Estimates for ideal, clean interfaces

According to ML-estimated r²SCAN+rVV10, Pnma FeB(001) on P-3m1 SrZn2P2(10-11) (remark: this method failed a lab check: work of separation) has a work of separation W<sub>sep</sub> of 1.2 J/m2. At the ML-estimated r²SCAN+rVV10 level, the α-Ta(100)/rutile CoF<sub>2</sub>(100) interface (remark: this method failed a lab check: work of separation) shows a work of separation W<sub>sep</sub> of 2.4 J/m2. At the ML-estimated r²SCAN+rVV10 level, Fm-3m Co2MnGa(110) on P42/mnm Bi2MgO6(110) (remark: this method failed a lab check: work of separation) shows a work of separation W<sub>sep</sub> of 4.3 J/m2. At the ML-estimated r²SCAN+rVV10 level, the antifluorite Rh<sub>2</sub>P(110)/NaCl-type ThGe(100) interface shows a work of separation W<sub>sep</sub> of 2.6 J/m2. At the ML-estimated r²SCAN+rVV10 level, Pd(001) on CoSi<sub>2</sub>(111) (remark: this method has passed no lab check, and failed one on pairs that react) shows a work of separation W<sub>sep</sub> of 4.2 J/m2. According to ML-estimated r²SCAN+rVV10, P63/mmc Hf(10-11) on Fd-3m LaPt2(110) has a work of separation W<sub>sep</sub> of 4 J/m2. At the ML-estimated r²SCAN+rVV10 level, the fcc Rh(110)/cubic Si(111) interface (remark: this method failed a lab check: work of separation) shows a work of separation W<sub>sep</sub> of 5.1 J/m2. At the ML-estimated r²SCAN+rVV10 level, the fcc Pt(111)/trigonal Ac<sub>2</sub>O<sub>3</sub>(0001) interface (remark: this method failed a lab check: work of separation) shows a work of separation W<sub>sep</sub> of 2 J/m2. According to ML-estimated r²SCAN+rVV10, the cubic LaZn(100)/cubic ZrO<sub>2</sub>(110) interface (remark: this method failed a lab check: work of separation) has a work of separation W<sub>sep</sub> of 1.7 J/m2. At the ML-estimated r²SCAN+rVV10 level, the cubic LiI(111)/orthorhombic K<sub>2</sub>Se<sub>3</sub>(110) interface shows a work of separation W<sub>sep</sub> of 0.4 J/m2. At the ML-estimated r²SCAN+rVV10 level, the orthorhombic CaZrO<sub>3</sub>(100)/perovskite GdScO<sub>3</sub>(001) interface shows a work of separation W<sub>sep</sub> of 3 J/m2. According to ML-estimated r²SCAN+rVV10, the cubic Laves phase YNi<sub>2</sub>(111)/B2 YAg(111) interface has a work of separation W<sub>sep</sub> of 3.3 J/m2. At the ML-estimated r²SCAN+rVV10 level, P63/mmc Ti2AlC(0001) on P4/mbm Hf3Ge2(111) shows a work of separation W<sub>sep</sub> of 3.6 J/m2. At the ML-estimated r²SCAN+rVV10 level, the bcc Nb(111)/fcc Au(111) interface shows a work of separation W<sub>sep</sub> of 3.8 J/m2. At the ML-estimated r²SCAN+rVV10 level, the tetragonal V<sub>3</sub>B<sub>2</sub>(201)/trigonal NiTe<sub>2</sub>(0001) interface shows a work of separation W<sub>sep</sub> of 2.1 J/m2. At the ML-estimated r²SCAN+rVV10 level, the CsCl-type NdZn(111)/L12 VIr<sub>3</sub>(111) interface shows a work of separation W<sub>sep</sub> of 3.7 J/m2. According to ML-estimated r²SCAN+rVV10, Cmcm CrB(111) on R-3m RbTbSe2(10-11) (remark: this method failed a lab check: work of separation) has a work of separation W<sub>sep</sub> of 0.9 J/m2. According to ML-estimated r²SCAN+rVV10, the cubic BeS(111)B/rhombohedral CuInO<sub>2</sub>(01-12) interface has a work of separation W<sub>sep</sub> of 1.4 J/m2. At the ML-estimated r²SCAN+rVV10 level, the trigonal TiSe<sub>2</sub>(0001)/cubic SnTe(100) interface (remark: this method failed a lab check: work of separation) shows a work of separation W<sub>sep</sub> of 0.4 J/m2. According to ML-estimated r²SCAN+rVV10, the hexagonal WB<sub>2</sub>(10-12)/face-centered cubic Ag(100) interface has a work of separation W<sub>sep</sub> of 2.6 J/m2. At the ML-estimated r²SCAN+rVV10 level, the D8m V<sub>5</sub>Si<sub>3</sub>(101)/trigonal BaMg<sub>2</sub>As<sub>2</sub>(0001) interface (remark: this method failed a lab check: work of separation) shows a work of separation W<sub>sep</sub> of 1.7 J/m2. According to ML-estimated r²SCAN+rVV10, Cmcm NiB(110) on Pm-3m ScAl3(100) has a work of separation W<sub>sep</sub> of 3.8 J/m2. According to ML-estimated r²SCAN+rVV10, the tetragonal Nb<sub>4</sub>O<sub>5</sub>(201)/cubic Mo<sub>3</sub>Si(111) interface has a work of separation W<sub>sep</sub> of 3.1 J/m2. According to ML-estimated r²SCAN+rVV10, F-43m GaP(110) on P42/mnm NiF2(100) has a work of separation W<sub>sep</sub> of 0.4 J/m2. At the ML-estimated r²SCAN+rVV10 level, the hexagonal NbN(10-10)/orthorhombic NbB(001) interface shows a work of separation W<sub>sep</sub> of 3.5 J/m2. At the ML-estimated r²SCAN+rVV10 level, the A15 Nb<sub>3</sub>Te(111)/cubic CeO<sub>2</sub>(111) interface (remark: this method failed a lab check: work of separation) shows a work of separation W<sub>sep</sub> of 2.5 J/m2. At the ML-estimated r²SCAN+rVV10 level, Im-3m Fe(110) on P63/mmc Zr(0001) shows a work of separation W<sub>sep</sub> of 4.4 J/m2. According to ML-estimated r²SCAN+rVV10, the orthorhombic YAlO<sub>3</sub>(110)/trigonal SrGeTeO<sub>6</sub>(0001) interface has a work of separation W<sub>sep</sub> of 1.8 J/m2. According to ML-estimated r²SCAN+rVV10, the α-W(110)/A15 Nb<sub>3</sub>Te(111) interface has a work of separation W<sub>sep</sub> of 4.2 J/m2. According to ML-estimated r²SCAN+rVV10, the orthorhombic LaGaO<sub>3</sub>(001)/monoclinic Sr<sub>2</sub>B<sub>2</sub>O<sub>5</sub>(001) interface has a work of separation W<sub>sep</sub> of 1.3 J/m2. At the ML-estimated r²SCAN+rVV10 level, I4/mcm CoSn2(101) on Fm-3m Pb(110) shows a work of separation W<sub>sep</sub> of 1.1 J/m2. At the ML-estimated r²SCAN+rVV10 level, P6/mmm ScB2(10-11) on Fm-3m InTe(100) shows a work of separation W<sub>sep</sub> of 1.4 J/m2.